Surrogate-model predictions

YbIn(100)/Ga2AsP(100) [zincblende (110)] by ML-estimated r2SCAN+rVV10 (remark: this method failed a lab check: work of separation) => ideal work of separation 1.79 J/m^2
La10Si8O3(10-10)/iridium(111) by ML-estimated r2SCAN+rVV10 => ideal work of separation 3.85 J/m^2
Fm-3m Cu(111) on Pm-3m HoTl(110) by ML-estimated r2SCAN+rVV10 => ideal work of separation 2.57 J/m^2
Cmcm YGe3(021) on I-42d MgGeAs2(100) by ML-estimated r2SCAN+rVV10 (remark: this method failed a lab check: work of separation) => ideal work of separation 1.16 J/m^2
P6/mmm ThNi2(0001) on R-3m PtCoO2(0001) by ML-estimated r2SCAN+rVV10 => ideal work of separation 5.37 J/m^2
calcium tungstate (101)/TcP3(100) by ML-estimated r2SCAN+rVV10 => ideal work of separation 0.43 J/m^2
titanium disilicide (010) [Cmcm]/PaAs(100) by ML-estimated r2SCAN+rVV10 => ideal work of separation 2.34 J/m^2
Fm-3m VN(100) on P6/mmm YCo5(10-10) by ML-estimated r2SCAN+rVV10 => ideal work of separation 2.46 J/m^2
HoMg(100)/ScPtSb(110) by ML-estimated r2SCAN+rVV10 (remark: this method failed a lab check: work of separation) => ideal work of separation 2.44 J/m^2
titanium diselenide (0001)/calcium dialuminate (100) by ML-estimated r2SCAN+rVV10 (remark: this method failed a lab check: work of separation) => ideal work of separation 0.33 J/m^2
Nb5N6(0001)/CoGa3(111) by ML-estimated r2SCAN+rVV10 => ideal work of separation 2.46 J/m^2
Sr2Nb5O9(001)/gold(I) bromide (001) by ML-estimated r2SCAN+rVV10 (remark: this method failed a lab check: work of separation) => ideal work of separation 0.96 J/m^2
LiPd(10-11)/thorium monotelluride (110) by ML-estimated r2SCAN+rVV10 => ideal work of separation 1.89 J/m^2
iron(110)/Nb3B2(111) by ML-estimated r2SCAN+rVV10 => ideal work of separation 4.99 J/m^2
Fddd TiSi2(111) on Fm-3m ScSe(100) by ML-estimated r2SCAN+rVV10 => ideal work of separation 1.21 J/m^2
lanthanum(111) coating on Ca-ended calcium stannate (010) (orthorhombic perovskite type) by ML-estimated r2SCAN+rVV10 (remark: this method failed a lab check: a work of adhesion's change between two substrates) => ideal work of separation 1.46 J/m^2